Neural-network predictions (not simulated directly).

We ran ML-r2SCAN on the (311) surface plane of Ba₂CeNpO₆ (Fm3̄m) and found that its ionisation energy is 2.53 eV.

When the (102̄) surface plane of K₂TaNbB₂O₉ (P1̄) is calculated with ML-r²SCAN+U, the ionisation energy is 5.79 eV.

We ran ML-r²SCAN+rVV10 on the (001) surface plane of FePSe (P2₁/c) and found that its ionisation energy is 5.27 eV.

When the (110) surface plane of AgZn₂ScO₄ (Pmn2₁) is calculated with ML-r2SCAN, the ionisation energy is 5.77 eV.

When the (101) surface plane of Cu₂ZnI₄ (I4̄2m) is calculated with ML-r²SCAN+D4, the ionisation energy is 5.42 eV.

When the (011) surface plane of SrGe(BO₃)₂ (P1̄) is calculated with ML-r2SCAN, the ionisation energy is 6.92 eV.

When the (010) surface plane of Cs₂TiO₃ (Cmce) is calculated with ML-r2SCAN, the ionisation energy is 3.81 eV.

We ran ML-r2SCAN on the (001) surface plane of Sr₂SiO₄ (I4/mmm) and found that its ionisation energy is 3.41 eV.

When the (100) surface plane of GaVO₄ (I4̄3d) is calculated with ML-r2SCAN, the ionisation energy is 8.25 eV.

When the (010) surface plane of NH₄CaCl₃ (Pmc2₁) is calculated with ML-r²SCAN+rVV10, the ionisation energy is 7.47 eV.

When the (100) surface plane of RuSSe (P2₁3) is calculated with ML-r2SCAN, the ionisation energy is 5.11 eV.

We ran ML-r2SCAN on the (001) surface plane of Ti₉GeO₂₀ (C2/m) and found that its ionisation energy is 7.48 eV.

When the (001) surface of Si5TcO12 (P-421m) is calculated with ML-r2SCAN, the ionisation energy is 6.44 eV.

We ran ML-r2SCAN on the (111̄) surface plane of Sc₂Pt₂O₇ (P1) and found that its ionisation energy is 5.88 eV.

When the (001) surface plane of CuSr₄BiTe₃ (Pmmn) is calculated with ML-r²SCAN+rVV10, the ionisation energy is 3.69 eV.

We ran ML-r²SCAN+rVV10 on the (101̄2) surface plane of Cs₂SbPPb₂O₇ (P3̄) and found that its ionisation energy is 4.79 eV.

We ran ML-r²SCAN+rVV10 on the (203̄) surface plane of LiCa₂LaMg₂S₆ (C2/m) and found that its ionisation energy is 5.36 eV.

When the (111̄) surface plane of Cs₂BaSiO₄ (C2/m) is calculated with ML-r2SCAN, the ionisation energy is 3.27 eV.

We ran ML-r2SCAN on the (11-20) surface of Tl2ZrW3O12 (R3m) and found that its ionisation energy is 7.04 eV.

When the (101) surface plane of SrCa₇Mg₈P₈H₈ (P1̄) is calculated with ML-r2SCAN, the ionisation energy is 4.06 eV.

When the (0001) surface of NaScMo2O8 (P-3m1) is calculated with ML-r²SCAN+rVV10, the ionisation energy is 7.55 eV.

When the (100) surface plane of Mn₂Sn₃O₈ (P2₁3) is calculated with ML-r²SCAN+rVV10, the ionisation energy is 5.01 eV.

We ran ML-r2SCAN on the (102) surface plane of LaMg₂NbN₄ (I4̄2m) and found that its ionisation energy is 3.28 eV.

We ran ML-r2SCAN on the (201) surface plane of TlMg₂O₂(BO₃) (Pbam) and found that its ionisation energy is 5.83 eV.

We ran ML-r2SCAN on the (100) surface plane of Gd₂Ge₂O₇ (P2₁/c) and found that its ionisation energy is 7.12 eV.

We ran ML-r2SCAN on the (01-12) surface of Sr2CdS3 (P-3m1) and found that its ionisation energy is 4.91 eV.

When the (001) surface plane of CHf₂N₄ (Pnma) is calculated with ML-r²SCAN+rVV10, the ionisation energy is 6.14 eV.

We ran ML-r2SCAN on the (110) surface plane of ScTaO₄ (Cmc2₁) and found that its ionisation energy is 7.20 eV.

When the (131) surface of Sc2Zr3N6 (C2/m) is calculated with ML-r2SCAN, the ionisation energy is 4.15 eV.

We ran ML-r2SCAN on the (101̄) surface plane of BaBi₂S₄ (C2/c) and found that its ionisation energy is 5.25 eV.

When the (110) surface of Cs2BaCaH6 (Fm-3m) is calculated with ML-r2SCAN, the ionisation energy is 4.63 eV.

We ran ML-r2SCAN on the (11-20) surface of Mg27PoS26 (R3m) and found that its ionisation energy is 5.31 eV.